None of the values below was calculated or measured; each is a machine-learned estimate of what the named method would yield. Some random noise has been added.

The ML-DFT-HSE06 functional places the association energy for neutral pair from neutral constituents (positive means attraction) for Y on Si's site next to interstitial F in zinc-blende SiGe (F-43m, an ordered alloy) at about 1.3 eV.
ML-DFT-HSE06 binding energy (positive if they attract) (between neutral defects) for the complex formed by vanadium at the Ge position and Na at the Ge position in zinc-blende Si<sub>0.5</sub>Ge<sub>0.5</sub> (modeled as an ordered alloy): 1.9 eV.
The ML-DFT-HSE06 data give the binding energy Eb for neutral pair from neutral constituents (energy cost of separating the pair) for a defect pair of strontium substituting for silicon and tungsten substituting for silicon (Sr_Si–W_Si) in zinc blende Si0.5Ge0.5 (ordered alloy phase) as 0.7 eV.
The complex binding energy (positive if bound) for neutral defects obtained with ML-DFT-HSE06 for the (Sn_Si–Nb_i) defect complex in zinc-blende SiGe (chemically ordered alloy) is about 0.1 eV.
Based on ML-DFT-HSE06, the complex binding energy (positive = bound) for neutral defects for the (Pt_Si–Li_i) defect complex in diamond cubic silicon (Fd-3m, No. 227) is estimated at 1.7 eV.
For a lanthanum-on-germanium substitution paired with a vanadium-on-germanium substitution in zinc-blende SiGe (an ordered alloy), the pair binding energy (energy cost of separating the pair) for neutral pair from neutral constituents expected from ML-DFT-HSE06 is about 2.1 eV.
